Values estimated by a neural network for possibly hypothetical materials (not first-principles results).

| Crystal | Symmetry | System | Method | Result |
|---|---|---|---|---|
| SnHgAg2SeS3 | Cm | - | ML-DFT (r2SCAN) | hole mass 0.77 m_e |
| NiZn on Ga2AsP(110) | - | - | ML-DFT (r2SCAN) | interface energy 0.93 J/m² |
| GaMg2SbN4 | Pmn21 | (110) surface, from the bulk band edges | ML-DFT (r2SCAN) | ionization energy 5.16 eV |
| InSiAs2PS10 | Cmc21 | - | ML-r2SCAN and r2SCAN+rVV10 | electronic permittivity 5.66 |